Neural-network predictions for real and hypothetical materials.

Formula	Symmetry	System	Functional	Remark	Result
GdCsSe₂	I4₁md	-	ML-r²SCANh	-	enthalpy of formation -2.01 eV per atom
ML MoSe₂ in contact with Ag(110)	-	-	ML-r²SCAN+rVV10 with HSE06 band edges	this method failed a lab check	Schottky barrier Φ_n 0.44 eV
ordered ZnS₀.₅Se₀.₅	R3m	-	ML-r²SCAN	-	B_0 71 GPa
Cu₂CdGeTe₂Se₂	C2	Mg interstitial	an ML model of the study of a defect (r²SCAN+rVV10, against HSE06's band edges)	further charges may be stable	formation energy of the defect with the Fermi level at mid-gap, under growth conditions that favour it 2.25 eV
SrMo2O5	R-3m	-	ML-r²SCAN	-	predicted E_gap 0.00 eV
Ba₂Zr₂O₅	Imma	(010) facet	ML-r²SCAN	-	vacuum work function 2.43 eV
Ta₃AsS₃	P6₃/m	(112̄0) facet	ML-GGA-PBEsol	-	surface energy per unit area 1.12 J/m²
Si3N4	P31c	Al on Si's site	an ML model of the study of a defect (r²SCAN, against HSE06's band edges, with one trapped carrier's self-interaction removed)	further charges may be stable	formation energy of the defect with the Fermi level at mid-gap, under growth conditions that favour it -0.08 eV
Ce₈AlIn₇Se₂₄	Pna2₁	V_{Se} migration, ion charge: -2, path: the easiest	ML-HSE06 on a learned potential's paths	-	activation barrier for hopping 0.67 eV
Y₅ScTe₄S	P6̄m2	-	ML-r²SCAN	-	electron-phonon resistivity at 300 K 72 μΩ·cm
Dy₄AuCl₃	I4/mmm	neutral Cl-site vacancy, Cl-rich limit	ML-r²SCAN+rVV10	-	defect formation enthalpy ΔH_f 3.99 eV
potassium sulfide	P6₃/mmc	-	ML-r²SCAN+rVV10	-	B_0 23.5 GPa
RuIrZn	I4mm	-	ML-r²SCAN	-	enthalpy of formation -0.05 eV per atom
silver bismuth telluride	Pnma	temperature: 300	ML-r²SCAN+rVV10	-	κ_L (avg., isotopically pure, 300 K, r2SCAN-BTE) 0.49 W/(m K)
La₆Al₅Tl₅O₂₄	Pmna	-	ML-r²SCAN	-	m_h* 3.3 m_e
a-Si₉As₄₆Se₂₇S₁₈	-	-	ML-HSE	a learned potential made the glass	predicted energy gap excluding band tails 2.27 eV